Rb2BaThO4 [P2/m], (11-2) surface by ML-r²SCAN → ionization energy 3.2 eV